formula & method & remark & Φ$_{Bp}$ [eV] \\
\hline
RhGa/ZnSe(001) stack & ML-r2SCAN with HSE06 band edges & this method failed a lab check & 1.13 \\
TiSb on 3C-SiC(110) & ML-r2SCAN with HSE06 band edges & this method failed a lab check & 1.88 \\
ZrIr3 on F-terminated diamond(111) & ML-r2SCAN with HSE06 band edges & this method failed a lab check & 4.42 \\
ErBi/ZnO(000-1) stack & ML-r2SCAN with HSE06 band edges & this method failed a lab check; 4f levels left out & 2.37 \\
NbN/Si(111) stack & ML-r2SCAN with HSE06 band edges & this method failed a lab check & 0.59 \\
Co/ZnO(000-1) stack & ML-r2SCAN with HSE06 band edges & this method failed a lab check & 2.31 \\
Nb3Au2 on In2AsP(001) & ML-r2SCAN with HSE06 band edges & this method failed a lab check & 0.77 \\
NiSi/SiGe(110) stack & ML-r2SCAN with HSE06 band edges & this method failed a lab check & 0.32 \\
ScH$_{2}$/AlGaN$_{2}$(0001) stack & ML-r2SCAN with HSE06 band edges & this method failed a lab check & 3.10 \\
Mg$_{2}$Cu/Ge(110) stack & ML-r2SCAN with HSE06 band edges & this method failed a lab check & 0.09 \\
NbAl$_{3}$/Si(001) stack & ML-r2SCAN with HSE06 band edges & this method failed a lab check & 0.72 \\
Be$_{4}$B/N-terminated diamond(001) stack & ML-r2SCAN with HSE06 band edges & this method failed a lab check & 2.26 \\
Rh$_{2}$Sb/InAlP$_{2}$(001) stack & ML-r2SCAN with HSE06 band edges & this method failed a lab check & 1.02 \\
LaPd$_{5}$/Si(111) stack, with interfacial Ge & ML-r2SCAN with HSE06 band edges & this method failed a lab check & 0.52 \\
MgAg/diamond(110) stack & ML-r2SCAN with HSE06 band edges & this method failed a lab check & 1.20 \\
TaRu/AlGaAs$_{2}$(001) stack & ML-r2SCAN with HSE06 band edges & this method failed a lab check & 0.83 \\